Estimated by a model fitted to DFT

surrogate HSE06 hybrid DFT predicts that nickel at an interstitial site neighboring substitutional fluorine on the oxygen site (Ni_i–F_O) in m-zirconium oxide (remark: shallow levels aren't counted) has a charge-state transition level (+2/+1) referenced to the VBM of 2.9 eV.